A fitted model's guesses for materials that may not exist (not first-principles results)

With ML-r²SCAN+rVV10, we obtain for P3̄m1 ZrS₂ (0001)/Pm3̄m LaSn₃ (110) (remark: this method failed a lab check) a W_sep of 0.95 J/m2. Calculations on I4/mmm VNi₃ (001)/Fd3̄m TiW (100) [bcc (100)] with ML-r²SCAN+rVV10 (remark: this method failed a lab check) yield a W_sep of 5.03 J/m2. With ML-r²SCAN+rVV10, we obtain for P3̄m1 BaMg₂Bi₂ (101̄1)/R3̄m RbErO₂ (0001) (remark: this method failed a lab check) a W_sep of 0.20 J/m2. Calculations on P42/nmc HfO2(100) on I4/mmm Ba4Sb2O(001) with ML-r²SCAN+rVV10 (remark: this method failed a lab check) yield a W_sep of 1.08 J/m2. With ML-r²SCAN+rVV10, we obtain for P6₃/mmc Al₅C₃N (0001)/Fm3̄m TaN (100) (remark: this method failed a lab check) a W_sep of 1.65 J/m2. With ML-r²SCAN+rVV10, we obtain for P4/mmm NbRu (110)/P3̄m1 Ge₂As₂Te₅ (0001), coincidence cell 2 (remark: this method failed a lab check) a W_sep of 2.20 J/m2. Calculations on P6₃/mmc La (0001)/P2₁2₁2₁ Ag₂SiO₃ (001) with ML-r²SCAN+rVV10 (remark: this method failed a lab check) yield a W_sep of 3.47 J/m2. With ML-r²SCAN+rVV10, we obtain for Fm-3m Pb(111) on P63mc PbI2(0001) [4H polytype] (remark: this method failed a lab check) a W_sep of 0.27 J/m2. With ML-r²SCAN+rVV10, we obtain for Pm3̄m RuAl (100)/P6₃/m Ti₃Se₄ (101̄0) (remark: this method failed a lab check) a W_sep of 3.14 J/m2. With ML-r²SCAN+rVV10, we obtain for P6̄2m TaN (101̄0)/R3̄m KNdS₂ (0001) (remark: this method failed a lab check) a W_sep of 0.78 J/m2. Calculations on Pnma LaScO3(001) on Fd-3m C(111) with ML-r²SCAN+rVV10 (remark: this method failed a lab check) yield a W_sep of 3.25 J/m2. Calculations on Fm3̄m RbF (100)/I4/mmm BaO₂ (001), coincidence cell 2 with ML-r²SCAN+rVV10 (remark: this method failed a lab check) yield a W_sep of 0.35 J/m2. With ML-r²SCAN+rVV10, we obtain for Fm3̄m CaO (100)/P2₁ Te₂O₅ (001) (remark: this method failed a lab check) a W_sep of 0.79 J/m2. With ML-r²SCAN+rVV10, we obtain for Cmcm TaB (001)/F4̄3m AlSb (110) (remark: this method failed a lab check) a W_sep of 2.21 J/m2. Calculations on Fm-3m Ag(100) on R-3m Ba3V2O8(01-15), fit 2 with ML-r²SCAN+rVV10 (remark: this method failed a lab check) yield a W_sep of 0.65 J/m2. With ML-r²SCAN+rVV10, we obtain for Fdd2 PdF₄ (010)/P6₃mc BaO (101̄0) (remark: this method failed a lab check) a W_sep of 1.93 J/m2. Calculations on P6₃mc AlN (0001)A/R3m MoS₂ (0001) with ML-r²SCAN+rVV10 (remark: this method failed a lab check) yield a W_sep of 0.73 J/m2. With ML-r²SCAN+rVV10, we obtain for Fm3̄m Au (111)/I4/mmm NbPd₃ (112) (remark: this method failed a lab check) a W_sep of 3.21 J/m2. With ML-r²SCAN+rVV10, we obtain for Ima2 Ca₂Ga₂O₅ (010)/Pnma Tl₂BeF₄ (100) (remark: this method failed a lab check) a W_sep of 0.98 J/m2. With ML-r²SCAN+rVV10, we obtain for Fm3̄m Au (110)/Im3̄m Ta (110) (remark: this method failed a lab check) a W_sep of 4.06 J/m2. Calculations on Pnma K2SO4(100) on C2/m NiPS3(001) with ML-r²SCAN+rVV10 (remark: this method failed a lab check) yield a W_sep of 0.23 J/m2. Calculations on F4̄3m AlP (100)/P4/nmm SmSF (001) with ML-r²SCAN+rVV10 (remark: this method failed a lab check) yield a W_sep of 1.17 J/m2. With ML-r²SCAN+rVV10, we obtain for Fm3̄m MgSe (100)/I4̄2d AgInSe₂ (110) (remark: this method failed a lab check) a W_sep of 0.43 J/m2. With ML-r²SCAN+rVV10, we obtain for P4/nmm WO₃ (001)/Fd3̄m C (110), coincidence cell 2 (remark: this method failed a lab check) a W_sep of 0.92 J/m2. With ML-r²SCAN+rVV10, we obtain for Fm3̄m LaS (100)/Pnma NiSi (111) (remark: this method failed a lab check) a W_sep of 2.12 J/m2. Calculations on P4/nmm HfSiS(001) on Pnma CuSbS2(001) with ML-r²SCAN+rVV10 (remark: this method failed a lab check) yield a W_sep of 0.38 J/m2. Calculations on Fd3̄m YRh₂ (100)/Pmc2₁ InGaN₂ (010) [wurtzite (10-10)] with ML-r²SCAN+rVV10 (remark: this method failed a lab check) yield a W_sep of 2.99 J/m2. Calculations on Fm3̄m RbCl (110)/Pmn2₁ Ag₃AsS₄ (100), coincidence cell 3 with ML-r²SCAN+rVV10 (remark: this method failed a lab check) yield a W_sep of 0.35 J/m2. With ML-r²SCAN+rVV10, we obtain for P4̄2₁m BaS₃ (100)/P4/nmm Ba₂OTe (001) (remark: this method failed a lab check) a W_sep of 0.37 J/m2. Calculations on P4/mmm PdHg (101)/P4̄m2 Ga₂AsP (100) [zincblende (110)] with ML-r²SCAN+rVV10 (remark: this method failed a lab check) yield a W_sep of 1.31 J/m2. With ML-r²SCAN+rVV10, we obtain for Im-3m Cr(110) on Pbca PdSe2(001) (remark: this method failed a lab check) a W_sep of 2.35 J/m2. With ML-r²SCAN+rVV10, we obtain for Fm3̄m NaCl (100)/P4₂/mnm MnF₂ (100) (remark: this method failed a lab check) a W_sep of 0.33 J/m2.